These calculated values have been blurred a little, so none is exact

Crystal; Space group; System; Functional; Triple acceptor level (3-/2-) above Ev [eV]
o-hafnium dioxide; Pca2₁; Sr substituting for Hf neighboring C substituting for O; approximate HSE06; 3.85